Output of a DFT surrogate for known or invented materials

| Formula | Symmetry | Method | CIELAB lightness L* |
|---|---|---|---|
| AuGa2Sc3 | P4/mmm, No. 123 | ML-DFT-r2SCAN | 78.9 |